- Pd3Pb2S2 (2L): ML-r2SCAN+rVV10 (remark: this method failed a lab check) work of separation 0.521 J/m^2
- GaSnTaO6 (P-31c), (10-11) surface plane: ML-r2SCAN meta-GGA ionisation energy 7.47 eV
- CaPdO2 (Cmcm): ML-r2SCAN meta-GGA conduction-band effective mass 0.93 m₀
- amorphous As27Sb47Ga5S21: ML-r2SCAN+D3 (remark: a learned potential made the glass) formation energy E_f -0.07 eV/atom
- Zn2MoSiN4 (P1), (1 1 0) surface plane: ML-r2SCAN meta-GGA γ_surf 1.49 J/m^2
- CaMnBi3Pd12 (I-42m), (1 0 1) surface plane: ML-RPBE RPBE adsorption energy of CH3 0.81 eV
- cubic NaBr(110) grown on rhombohedral La4Ti3O12(10-14): ML-r2SCAN+rVV10 with HSE06 band edges valence-band edge of NaBr above that of La4Ti3O12 -0.15 eV
- MgTiF6 (R-3m): ML-r2SCAN meta-GGA effective hole mass 3.6 m₀
- La(SH)3 (P6_3/m), (21-30) surface plane, from the bulk band edges: ML-HSE06 hybrid DFT ionisation energy 6.14 eV
- ZnSi6P2 (I41/amd), Li on Zn's site: ML-r2SCAN with HSE06 band edges (remark: further charges may be stable) transition level ε(0/-1) measured from the VBM 0.05 eV
- CaIn3GaAg2Au (Cmmm): ML-r2SCAN meta-GGA free-carrier plasma frequency 5.60 eV
- potassium hexahydroxoplumbate(IV) (R-3), neutral H vacancy (V_H), H-rich: ML-r2SCAN meta-GGA energy of formation 2.81 eV